Crystal	Symmetry	Case	Functional	Remark	Result
CaSi2PdAu3	P-6m2	-	ML-DFT (r2SCAN)	-	modulus of rigidity (G) 30.5 GPa
tetragonal Cd₂Zr₃O₈ (cadmium zirconium oxide)	I4/m	-	ML-DFT (r2SCAN)	-	isotopically pure average lattice thermal conductivity at 300 K (r2SCAN, BTE) 4.8 W m-1 K-1
ML Bi₂Te₃ supported on Pd(111)	-	-	ML-r2SCAN+rVV10 with HSE06 band edges	this method failed a lab check	n-SBH -0.41 eV
NaMn2InTe4	I-42m	at 300 K	ML-r2SCAN+rVV10	-	lattice thermal conductivity without isotope scattering 1.92 W m-1 K-1
amorphous Ga43In38Zn19 oxide	-	-	ML-r2SCAN+rVV10	a learned potential made the glass	Young's modulus 107 GPa
stannite-type Cu₂CdGeTe₄(001)/cubic BaZrO₃(100)	-	-	ML-r2SCAN+rVV10	this method failed a lab check	ideal work of separation 0.76 J m⁻²
Si₁₈.₄La₁₅.₆Sc₅.₁O₄₆.₉N₁₄ glass	-	-	ML-DFT (r2SCAN)	a learned potential made the glass	estimated band gap including tail states 3.34 eV
tungsten-tellurium-selenium glass (11 at.% W, 76 at.% Te and 13 at.% Se)	-	-	ML-r2SCAN+rVV10	a learned potential made the glass	density (d) 5.79 g/cc
monoclinic Ti-Pd-Au compound TiPdAu₃	Cm	-	ML-DFT (r2SCAN)	-	bulk modulus 175 GPa
Cu5GaO3S	P21/c	interstitial Ga	ML-r2SCAN with HSE06 band edges	further charges may be stable	(0/+) thermodynamic transition level above the valence band edge 1.23 eV
amorphous Co61Ga39 oxide	-	-	ML-r2SCAN+rVV10	a learned potential made the glass	energy of formation ΔEf -1.83 eV/atom
arsenic-antimony-selenium glass (19 at.% As, 4 at.% Sb and 77 at.% Se)	-	-	an ML model of a learned potential	-	mass per unit volume 4.30 g/cc
β-In₀.₅Al₁.₅O₃–β-Al₀.₂₅In₀.₅Ga₁.₂₅O₃ heterointerface, coherently strained to (010)-oriented β-Al₀.₅Ga₁.₅O₃	-	-	an ML model of a dielectric-dependent hybrid + spin-orbit coupling	this method failed a lab check	barrier height for electrons going from β-Al₁.₅In₀.₅O₃ to β-Al₀.₂₅In₀.₅Ga₁.₂₅O₃ -1.14 eV
orthorhombic Ag₈Ca₃MnGe₄O₁₆	Imm2	-	ML-HSEsol	-	formation enthalpy -1.44 eV/atom
(131)-oriented orthorhombic Ca-Ga-Bi compound CaGaBi surface	Cmmm	-	ML-r2SCAN+rVV10	-	work function 3.72 eV
tetragonal ordered ScSb₀.₂P₀.₈	I4/m	-	ML-hybrid DFT (HSE06)	-	estimated bandgap energy 0.00 eV